{"compound": "Sc8GeTe5Se3", "space_group": "R-3m", "method": "ML-DFT-r2SCAN", "remark": "without LO-TO splitting", "highest Γ-point phonon frequency [1/cm]": 270}